Surrogate-model predictions

Formula & Method & Remark & Result \\
\hline
I41/a SrWO4(101) on P-31m CdAs2O6(10-10) & ML-predicted r2SCAN+rVV10 & - & work of interfacial separation 0.64 J/m2 \\
Li-terminated γ-LiAlO2-type LiAlO2(101) with a Zr(0001) overlayer & ML-predicted r2SCAN+rVV10 & this method failed a lab check: a work of adhesion's change between two substrates & work of separation (WoS) 1.21 J/m2 \\
film of Ba2CaWO6(110) on cubic CdS(100) & ML-predicted r2SCAN+rVV10 & - & work of interfacial separation 1.19 J/m2 \\
film of δ-NbN(100) on TiRe(100) & ML-predicted r2SCAN+rVV10 & - & work of interfacial separation 6.7 J/m2 \\
Pm-3m SrTl(111) on Fm-3m VN(100) & ML-predicted r2SCAN+rVV10 & - & work of interfacial separation 1.11 J/m2 \\
C2/m Ga4GeO8(001) on F-43m AlP(110) & ML-predicted r2SCAN+rVV10 & - & work of interfacial separation 1.92 J/m2 \\
Pnnm CrB4(101) on I4mm BaSrTi2O6(110) [perovskite (100)] & ML-predicted r2SCAN+rVV10 & this method failed a lab check: work of separation & work of interfacial separation 1.88 J/m2 \\
P63/mmc Zn(10-10) on Pm-3m NbRh3(111) & ML-predicted r2SCAN+rVV10 & - & work of interfacial separation 4.08 J/m2 \\
film of ZrIr3(111) on ThNi2(0001) & ML-predicted r2SCAN+rVV10 & - & work of interfacial separation 4.38 J/m2 \\
Pm-3m HfRu(110) on Fm-3m Rb2PtCl6(110) & ML-predicted r2SCAN+rVV10 & this method failed a lab check: work of separation & work of interfacial separation 1.85 J/m2 \\
film of WN(10-10) on ZrSe3(101) & ML-predicted r2SCAN+rVV10 & this method failed a lab check: work of separation & work of interfacial separation 0.47 J/m2 \\
film of LuIr2(111) on SrAgP(10-10) & ML-predicted r2SCAN+rVV10 & this method failed a lab check: work of separation & work of interfacial separation 2.27 J/m2 \\
film of CoSi(100) on Cu2HgSiTe4(001) & ML-predicted r2SCAN+rVV10 & this method failed a lab check: work of separation & work of interfacial separation 1.51 J/m2 \\
film of Ge(111) on CaGeN2(101) & ML-predicted r2SCAN+rVV10 & - & work of interfacial separation 1.64 J/m2 \\
film of PrMg(100) on TiB(210) & ML-predicted r2SCAN+rVV10 & - & work of interfacial separation 2.46 J/m2 \\
film of NbIr(100) on PtO2(100) & ML-predicted r2SCAN+rVV10 & this method failed a lab check: work of separation & work of interfacial separation 5.18 J/m2 \\